Surrogate-model predictions

Compound & Symmetry & Case & Functional & Remark & Result \\
\hline
InGaZnO4 & P2/m & single P atom replacing Zn in the first coordination shell of Ta at a site normally held by Zn, an ordered alloy & estimated HSE06 & - & binding energy (positive if they attract) (P_Zn(+1) + Ta_Zn(+1) → P_Zn–Ta_Zn(+2)) 0.03 eV \\
beta-Si3N4 & P63/m & Li on Si's site next to Sn on Si's site & ML-predicted HSE06 & shallow levels aren't counted & transition level above valence band (-2/-3) 2.6 eV \\
c-Si & - & nearest-neighbor pair of substitutional Sr on the Si sublattice and Ga substituting for Si & ML-HSE06 & shallow levels aren't counted & (+1/0) level measured from the valence band maximum 0.47 eV \\
Cu2O & Pn-3m & interstitial Sn atom in charge state +4, cuprite & surrogate HSE06 & - & hopping barrier for long-range diffusion 1.02 eV \\